Surrogate-model predictions

{"compound": "YOF", "space_group": "R-3m", "system": "Pd migration by the interstitial mechanism, rhombohedral, charge +2", "method": "ML-predicted HSE", "migration barrier [eV]": 2.05}
{"compound": "rutile germanium dioxide", "system": "Ga-on-Ge substitution complexed with interstitial C", "method": "ML-estimated HSE", "remark": "shallow levels aren't counted", "ε(0/+) − Ev [eV]": 2.57}
{"compound": "gallium arsenide", "system": "interstitial S (S_i) diffusion, q=+1", "method": "estimated r²SCAN", "migration barrier [eV]": 1.04}
{"compound": "beta-gallium oxide", "system": "S-on-O substitution complexed with interstitial Ni", "method": "estimated HSE", "E_bind for S_O^{0} + Ni_i^{2+} ⇌ (S_O-Ni_i)^{2+} (energy released on pairing) [eV]": 0.17}
{"compound": "silicon", "system": "substitutional Mo complexed with interstitial Ni", "method": "ML-estimated HSE", "E_bind for Mo_Si^{+} + Ni_i^{0} ⇌ (Mo_Si-Ni_i)^{+} (energy released on pairing) [eV]": 0.12}
{"compound": "baddeleyite (zirconia)", "system": "C-on-Zr substitution complexed with a Zr vacancy", "method": "estimated HSE", "E_bind for C_Zr^{2-} + V_Zr^{4-} ⇌ (C_Zr-V_Zr)^{6-} (energy released on pairing) [eV]": -0.19}
{"compound": "rutile tin dioxide", "system": "interstitial vanadium diffusion, q=+2", "method": "ML-estimated HSE", "migration barrier [eV]": 0.99}
{"compound": "fluorite-type calcium fluoride", "system": "diffusion of Ca-site Zr via Ca vacancies, q=-2", "method": "ML-predicted r²SCAN", "migration barrier [eV]": 2.48}
{"compound": "gallium nitride", "system": "In-on-Ga substitution complexed with a Ti-on-Ga substitution", "method": "ML-predicted HSE", "E_bind for neutral pair from neutral constituents (energy released on pairing) [eV]": 0.05}
{"compound": "bixbyite yttrium oxide", "system": "diffusion of Y-site As via Y vacancies, q=-1", "method": "ML-HSE", "migration barrier [eV]": 2.84}
{"compound": "monoclinic IGZO", "space_group": "P2/m", "system": "Ag-on-In substitution complexed with a Lu-on-Ga substitution, ordered alloy structure", "method": "ML-HSE", "remark": "shallow levels aren't counted", "ε(2-/-) − Ev [eV]": 1.42}
{"compound": "monoclinic HZO", "space_group": "Pc", "system": "W-on-Hf substitution complexed with interstitial K, ordered alloy structure", "method": "ML-estimated HSE", "E_bind for W_Hf^{-} + K_i^{+} ⇌ (W_Hf-K_i)^{0} (energy released on pairing) [eV]": 0.45}
{"compound": "gallium phosphide", "system": "Al-on-Ga substitution complexed with a Fe-on-Ga substitution", "method": "ML-estimated HSE", "remark": "shallow levels aren't counted", "acceptor ionization energy (-/0) [eV]": 0.84}
{"compound": "MgO", "space_group": "Fm-3m", "system": "Te on O's site next to a vacancy of O", "method": "estimated HSE", "remark": "shallow levels aren't counted", "Ec − ε(3+/4+) [eV]": 6.02}
{"compound": "4H-silicon carbide", "system": "Al-on-C substitution complexed with a Sb-on-Si substitution", "method": "estimated HSE", "remark": "shallow levels aren't counted", "ε(0/+) − Ev [eV]": 0.99}
{"compound": "monoclinic hafnium oxide", "system": "interstitial Ag (Ag_i) diffusion, q=0", "method": "ML-estimated r²SCAN", "migration barrier [eV]": 1.86}
{"compound": "rhombohedral LaAlO3", "space_group": "R-3c", "system": "Sn on Al's site next to interstitial vanadium (V, which isn't a vacancy)", "method": "surrogate HSE", "E_bind for Fermi level in the middle of the gap (energy released on pairing) [eV]": -0.23}
{"compound": "α-alumina", "system": "Al vacancy complexed with interstitial Li", "method": "ML-estimated HSE", "E_bind for V_Al^{-} + Li_i^{+} ⇌ (V_Al-Li_i)^{0} (energy released on pairing) [eV]": 2.27}
{"compound": "La2O3", "space_group": "P-3m1", "system": "Cl migration by the vacancy mechanism, hexagonal, on O's site, paired with a vacancy of O, charge +1", "method": "ML-predicted HSE", "migration barrier [eV]": 2.75}
{"compound": "Si2N2O", "space_group": "Cmc21", "system": "S on O's site next to interstitial Si", "method": "ML-estimated HSE", "remark": "shallow levels aren't counted", "ε(0/+) − Ev [eV]": 3.19}
{"compound": "alpha-quartz silica", "space_group": "P3221", "system": "Y-on-Si substitution complexed with an O vacancy", "method": "estimated HSE", "E_bind for Y_Si^{-} + V_O^{2+} ⇌ (Y_Si-V_O)^{+} (energy released on pairing) [eV]": 4.91}
{"compound": "zinc oxide", "system": "Hf-on-Zn substitution complexed with a Li-on-Zn substitution", "method": "surrogate HSE", "E_bind for Fermi level at the valence band maximum (energy released on pairing) [eV]": 0.98}
{"compound": "cubic scandium oxide", "space_group": "Ia-3", "system": "Mn-on-Sc substitution complexed with a Sr-on-Sc substitution", "method": "estimated HSE", "E_bind for Mn_Sc^{-} + Sr_Sc^{-} ⇌ (Mn_Sc-Sr_Sc)^{2-} (energy released on pairing) [eV]": -0.08}
{"compound": "indium phosphide", "system": "diffusion of P-site Te via P vacancies, q=+2", "method": "estimated r²SCAN", "migration barrier [eV]": 2.49}
{"compound": "cadmium telluride", "system": "Cl-on-Te substitution complexed with an I-on-Te substitution", "method": "surrogate HSE", "E_bind for neutral pair from neutral constituents (energy released on pairing) [eV]": -0.13}
{"compound": "zinc selenide", "system": "interstitial W (W_i) diffusion, q=+1", "method": "estimated r²SCAN", "migration barrier [eV]": 0.96}
{"compound": "zircon-type ZrSiO4", "system": "interstitial Ag (Ag_i) diffusion, q=0", "method": "ML-estimated r²SCAN", "migration barrier [eV]": 0.06}
{"compound": "h-boron nitride", "space_group": "P63/mmc", "system": "Mn-on-B substitution complexed with a Na-on-B substitution", "method": "ML-HSE", "E_bind for neutral pair from neutral constituents (energy released on pairing) [eV]": 2.37}
{"compound": "C", "space_group": "Fd-3m", "system": "Sb on C's site next to Sb on C's site", "method": "ML-estimated HSE", "remark": "shallow levels aren't counted", "ε(0/2+) − Ev [eV]": 4.32}
{"compound": "orthorhombic yttrium fluoride", "system": "interstitial Sb (Sb_i) diffusion, q=-1", "method": "surrogate HSE", "migration barrier [eV]": 0.67}
{"compound": "2H-tungsten diselenide", "system": "W vacancy complexed with interstitial Cr", "method": "ML-estimated HSE", "remark": "shallow levels aren't counted", "ε(2-/-) − Ev [eV]": 1.35}
{"compound": "wurtzite beryllium oxide", "system": "diffusion of Be-site Fe via Be vacancies, q=-1", "method": "ML-estimated HSE", "migration barrier [eV]": 2.14}